Estimates for ideal, clean interfaces

compound  theory  remark  work of separation W_sep [J m⁻²]
YNi2(100)/TiSi2(010) (Cmcm) interface  surrogate r²SCAN+rVV10  -  4.2
CuRhO2(10-14)/Ca3PN(110) interface  surrogate r²SCAN+rVV10  -  2.1
LaCuO3(11-20)/ZrPtGe(101) interface  surrogate r²SCAN+rVV10  -  3.9
PbTe(100)/TeO2(101) interface  surrogate r²SCAN+rVV10  -  0.5
P63/mmc Hf2S(0001) on Pm-3m PrB6(111)  surrogate r²SCAN+rVV10  -  3.5
Pb(001) on C(110) (diamond structure)  surrogate r²SCAN+rVV10  this method failed its lab check  1.8
TmIn3(100)/Co2MnAl(100) interface  surrogate r²SCAN+rVV10  -  3.1
P63/mmc Al5C3N(0001) on R-3m SnSb2Te4(0001)  surrogate r²SCAN+rVV10  -  0.4
ZrTe(11-20)/V5Si3(110) interface  surrogate r²SCAN+rVV10  -  2.8
SiC(100) (F-43m)/TaRuSb(100) interface  surrogate r²SCAN+rVV10  -  4.4
Pnma Pd3B(010) on Pnma SrCaGe(001)  surrogate r²SCAN+rVV10  this method failed a lab check: work of separation  2.2
ScSe(100)/RbGeI3(100) interface  surrogate r²SCAN+rVV10  this method failed a lab check: work of separation  0.4